| Crystal | Space group | System | Method | Work function [eV] |
|---|---|---|---|---|
| Sc3Be14N8 | P4/nmm | (101) surface | ML-r2SCAN meta-GGA | 2.90 |
| (001) Sr3Mg7Zn4 surface | C2/m | - | ML-r2SCAN meta-GGA | 3.12 |